README: all listed values are machine-learned estimates of what the stated method would give and should not be cited as calculations or measurements. Some random noise has been added.

Checked the estimated HSE06 defect-pair binding energy for the product of one H atom in an interstitial position falling into an empty Sr lattice site in SrTiO3 (remark: all defects neutral) and got about 3.45 eV.
Density functional theory with estimated HSE06 puts the binding energy (separated minus paired, all defects neutral) for the nearest-neighbour pair of an extra W atom between lattice sites and substitutional Si on the O site in Al2O3 (R-3c) at 5.8 eV.
Estimated pair binding energy (neutral charge states, negative if unbound) for the 1NN complex of As on the Y sublattice with a single Ni interstitial in Y2O3 (estimated HSE06): 2.3 eV.
The pair binding strength (energy by which the neutral pair lies below its separate neutral constituents) obtained with estimated HSE06 for the Mn interstitial next to Bi at a site normally held by O in ZnO (P63mc) is 1.9 eV.
For the Se-on-O substitution as a nearest neighbour of interstitial Na in ZrO2, the defect binding energy (pair and separate parts all uncharged, positive means bound) at the estimated HSE06 level of theory is 0.38 eV.
The value we adopt for the estimated HSE06 defect-pair binding energy (all species neutral, positive for attraction) of one Sb atom in place of a host P atom paired with Sb occupying one P site at nearest-neighbour distance in zinc-blende InP is -0.22 eV.
Method: estimated HSE06; property: binding energy (cost of moving the two defects far apart, all species neutral); structure: a single Pt interstitial and a single As atom replacing O in adjacent positions in the CeO2 lattice; value: 2.75 eV.
Going by estimated HSE06, the pair stabilization energy (energy saved by combining two neutral defects into a neutral complex) for Pd substituting for Ca adjacent to the Hf interstitial in fluorite CaF2 should be about 5.77 eV.
The predicted binding energy (cost of moving the two defects far apart, all species neutral) for one Hf atom in place of a host Ca atom paired with Sn substituting for Ca at nearest-neighbour distance in CaF2, using estimated HSE06, is about 0.9 eV.
Based on estimated HSE06, the binding energy for a pair of adjacent defects in monolayer WS2 comprising an adsorbed Au atom and the Ta_W substitutional defect (remark: all defects neutral) is estimated at about 0.69 eV.
